{"compound": "Sr₂Zn₂O₂TeS", "space_group": "P3m1", "method": "ML-DFT-r2SCAN", "elastic stiffness C11 [GPa]": 108}
{"compound": "Al7InRePd14", "space_group": "P3m1", "method": "ML-DFT-r2SCAN", "elastic stiffness C11 [GPa]": 262}
{"compound": "Mn4In15Pd8Rh3", "space_group": "R-3m", "method": "ML-DFT-r2SCAN", "elastic stiffness C11 [GPa]": 177}
{"compound": "Mg₁₅Zn₁₆In₅Ga₄", "space_group": "P3̄1m", "method": "ML-DFT-r2SCAN", "elastic stiffness C11 [GPa]": 89}
{"compound": "SnEr₂Te₄", "space_group": "R3̄m", "method": "ML-r2SCAN+rVV10", "elastic stiffness C11 [GPa]": 68}
{"compound": "MnCoSi₂", "space_group": "P4/mmm", "method": "ML-DFT-r2SCAN", "elastic stiffness C11 [GPa]": 463}
{"compound": "Cr₃Pt", "space_group": "Pm3̄n", "method": "ML-DFT-r2SCAN", "elastic stiffness C11 [GPa]": 274}
{"compound": "AlPdCuMn", "space_group": "F4̄3m", "method": "ML-DFT-r2SCAN", "elastic stiffness C11 [GPa]": 160}
{"compound": "Ra2La4Ga4Se7O7", "space_group": "Cmmm", "method": "ML-r2SCAN+rVV10", "elastic stiffness C11 [GPa]": 131}
{"compound": "Ta₅HfW₄", "space_group": "P4/mmm", "method": "ML-DFT-r2SCAN", "elastic stiffness C11 [GPa]": 339}
{"compound": "Ca₁₀Ga₅Sb₉As₆Ir₁₀", "space_group": "P1", "method": "ML-DFT-r2SCAN", "elastic stiffness C11 [GPa]": 149}
{"compound": "SmScGe₂", "space_group": "Cmcm", "method": "ML-DFT-r2SCAN", "elastic stiffness C11 [GPa]": 155}
{"compound": "InV2O5", "space_group": "Cmcm", "method": "ML-r2SCAN+U", "elastic stiffness C11 [GPa]": 288}
{"compound": "Sr2TaNi4Pd9Pt4", "space_group": "R-3m", "method": "ML-DFT-r2SCAN", "elastic stiffness C11 [GPa]": 244}
{"compound": "La2Co2Al", "space_group": "C2/c", "method": "ML-DFT-r2SCAN", "elastic stiffness C11 [GPa]": 94}
{"compound": "Sr3Si5", "space_group": "P-62m", "method": "ML-DFT-r2SCAN", "elastic stiffness C11 [GPa]": 103}